These calculated values have been blurred a little, so none is exact.

The approximate DFT-r2SCAN result for the formation energy ΔE_f per vacancy of vacancy-assisted diffusion of substitutional palladium on tantalum sites in bcc tantalum (Im3̄m, cubic) is about 2.8 eV.
Checked the approximate DFT-r2SCAN formation energy ΔE_f per vacancy for vacancy-assisted diffusion of substitutional gold on silver sites in fcc silver (Fm3̄m, cubic) and got 0.97 eV.
Applied to Ga migration by the vacancy mechanism in Nb (Im-3m, bcc, on Nb's site, paired with a vacancy of Nb), approximate DFT-r2SCAN gives the formation energy ΔE_f per vacancy as 2.69 eV.
The formation energy ΔE_f per vacancy for vacancy-assisted diffusion of substitutional copper on iridium sites in fcc iridium (Fm3̄m, cubic), according to approximate DFT-r2SCAN, is about 1.45 eV.
The approximate DFT-r2SCAN result for the formation energy ΔE_f per vacancy of vacancy-assisted diffusion of substitutional cobalt on ruthenium sites in hcp ruthenium (P6₃/mmc, hexagonal) is about 3.16 eV.
The approximate DFT-r2SCAN result for the formation energy ΔE_f per vacancy of vacancy-assisted diffusion of substitutional platinum on rhodium sites in fcc rhodium (Fm3̄m, cubic) is 1.6 eV.
Going by approximate DFT-r2SCAN, the formation energy ΔE_f per vacancy for vacancy-assisted diffusion of substitutional silicon on silver sites in fcc silver (Fm3̄m, cubic) should be about 0.98 eV.
Going by approximate DFT-r2SCAN, the formation energy ΔE_f per vacancy for Ta migration by the vacancy mechanism in Ru (P63/mmc, hcp, on Ru's site, paired with a vacancy of Ru) should be 3.0 eV.
Here the formation energy ΔE_f per vacancy for vacancy-assisted diffusion of substitutional niobium on iridium sites in fcc iridium (Fm3̄m, cubic) is given by approximate DFT-r2SCAN as about 1.7 eV.
The value we adopt for the approximate DFT-r2SCAN formation energy ΔE_f per vacancy of vacancy-assisted diffusion of substitutional magnesium on copper sites in fcc copper (Fm3̄m, cubic) is about 1.2 eV.
The table lists the approximate DFT-r2SCAN formation energy ΔE_f per vacancy for vacancy-assisted diffusion of substitutional cobalt on titanium sites in hcp titanium (P6₃/mmc, hexagonal) (remark: The search reached its limit of time before it had tried every likely hop, so a lower path is likelier than usual) as about 2.12 eV.
Q: What is the approximate DFT-r2SCAN formation energy ΔE_f per vacancy for vacancy-assisted diffusion of substitutional chromium on iridium sites in fcc iridium (Fm3̄m, cubic)? A: about 1.50 eV.
The short answer is that the approximate DFT-r2SCAN formation energy ΔE_f per vacancy for Cr migration by the vacancy mechanism in Ta (Im-3m, bcc, on Ta's site, paired with a vacancy of Ta) is 3.43 eV.
The approximate DFT-r2SCAN prediction for the formation energy ΔE_f per vacancy of vacancy-assisted diffusion of substitutional cobalt on titanium sites in hcp titanium (P6₃/mmc, hexagonal) (remark: The search reached its limit of time before it had tried every likely hop, so a lower path is likelier than usual) is 2.42 eV.
